Properties predicted by machine learning for materials that may not exist (not first-principles results).

ML-r2SCAN+D3 run on orthorhombic BaSr2Ir(101) surface (Cmcm, No. 63) finished: E_vac − EF = 2.47 eV
ML-r2SCAN run on Ga14O20(SO4) (Cm) finished: effective hole mass = 9.4 m_e
ML-r2SCAN+U run on monoclinic CaHfV2O7 (C2, No. 5) finished: effective hole mass = 4.5 m_e
ML-r2SCAN+rVV10 run on orthorhombic Ca17Mn2Sb3N11 (Fdd2, No. 43), calculated at 300 K finished: phonon thermal conductivity of the isotopically pure crystal = 2.04 W/m-K